MoPt3 (Amm2)
functional: ML-r²SCAN
interband ε_2 at 0.75 eV: 63

BiCaPt2Zn2 (P-3m1)
functional: ML-r²SCAN
interband ε_2 at 0.75 eV: 30.3